Calculated results with some random noise added

## rocksalt magnesium oxide, magnesium divacancy
approximate HSE06 results
remark: v_Mg–v_Mg(0) can rearrange into a lower defect; the host may rearrange around v_Mg–v_Mg(0)
pair binding energy (neutral defects, > 0 is attractive): 1.2 eV

## baddeleyite (zirconia), defect pair of Sc substituting for Zr and F at an interstitial site
approximate HSE06 results
remark: Sc_Zr–F_i can rearrange into a lower defect; F_i can rearrange into a lower defect
pair binding energy (EF at the CBM, > 0 is attractive): 0.2 eV